Q: What does ML-r²SCAN give for Mg4PdGa (F-43m)?
A: The predicted band gap is 0.00 eV.

Task: estimate the ML-r²SCAN result for the (11-21) facet of ZrRuSn (P-62m).
Answer: surface energy 1.50 J/m²

Q: What does ML-r2SCAN+rVV10 with HSE06 band edges give for the HfZrO4(001) [P-1] [baddeleyite (001)]/Ca3SiO(100) [Pnma] interface?
A: The valence offset (film less substrate) is -5.08 eV.

Q: What does ML-r2SCAN+U give for KCr(CO3)2 (R-3)?
A: The hole mass is 6.1 m_e.

Q: What does ML-r2SCAN+U+rVV10 give for Ni7O8 (Fm-3m)?
A: The bulk modulus is 193 GPa.

Q: What does ML-r²SCAN give for the Sc3Si5/AlN(0001) interface?
A: The interface energy is 1.38 J/m².

Q: What does ML-r²SCAN give for YAg3 (Pm)?
A: The shear modulus is 25.9 GPa.

Q: What does ML-r2SCAN+rVV10 with HSE06 band edges give for a potassium-on-antimony antisite (K_Sb) in KSbS2 (P2/c) (Δμ at the growth limit of lowest defect ΔHf) (remark: further charges may be stable)?
A: The formation energy with Fermi level in mid gap is 0.55 eV.